| crystal | space group | functional | remark | result |
|---|---|---|---|---|
| I4/mmm Ca₄P₂O(110)/I-42d MgSiAs₂(100) interface | - | ML-r2SCAN+rVV10 with HSE06 band edges | - | Ev(film) - Ev(substrate) 0.09 eV |
| InP/AlSb on InAs(110) | - | ML-HSE06+SOC | this method failed a lab check | Ec(second layer) - Ec(first layer) 1.04 eV |
| NaSH·H₂O | No. 12 | ML-G0W0 with spin-orbit coupling | - | estimated band gap 6.66 eV |
| Ge1 S4 Sr3 | No. 160 | ML-HSE06 | - | optical dielectric constant 5.36 |
| Al6 As9 Ba9 Cd1 Sb5 | No. 139 | ML-r2SCAN+rVV10 | - | modulus of rigidity 26.1 GPa |
| Cs1 S2 Sm1 | No. 166 | ML-r2SCAN and r2SCAN+rVV10 | - | static k value 12.2 |
| amorphous Sb49Al47Mg4 oxide | - | ML-r2SCAN | a learned potential made the glass | estimated electronic band gap taking tail states into account 2.85 eV |
| InAlAs (In content 56.25%)/Zn₀.₂₅Cd₀.₃₁₂₅Mg₀.₄₃₇₅Se interface (substrate: InP(001)) | - | ML-HSE06+SOC | this method failed a lab check | Ev(first layer) - Ev(second layer) 1.03 eV |
| As2 Ca1 O4(2 0 1) | No. 135 | ML-r2SCAN | - | ionisation energy 5.77 eV |
| Pm-3n V₃Sn(100)/Pm-3m Mg₃NF₃(100) interface | - | ML-r2SCAN+rVV10 | this method failed a lab check | work of interfacial separation 1.60 J/m2 |
| In3 P4 Tl1 | No. 215 | ML-r2SCAN+rVV10 | without LO-TO splitting | highest phonon wavenumber at q = 0 (without LO–TO splitting) 327 cm-1 |
| Cs2 Hg1 S2 Se2 Sn1 | No. 82 | ML-r2SCAN+rVV10 | - | bulk modulus K 21.3 GPa |
| C28H18N6O10Mn2 | P-1 | ML-r2SCAN+rVV10 | - | electron band mass 4.9 m_0 |
| I4/mmm NbPd3(101) on F-43m ZnTe(110) | - | ML-r2SCAN+rVV10 | this method failed a lab check | work of interfacial separation 2.23 J/m2 |
| amorphous Mo-Co (13 at.% Co, balance Mo) | - | ML-r2SCAN | a learned potential made the glass; the modulus is about 15% above a fully relaxed glass's | modulus of elasticity in tension 167 GPa |
| P6₃/mmc Pr(0001)/C2/m In₂Si₂O₇(010) stack, lattice match 3 | - | ML-r2SCAN+rVV10 with HSE06 band edges | this method failed a lab check; 4f levels left out | n-type SBH 0.34 eV |